Estimated by a model fitted to DFT

Q: What does ML-estimated r2SCAN+rVV10 give for chromium dioxide (100) on top of platinum manganese (101)?
A: The work of separation is 2.32 J/m².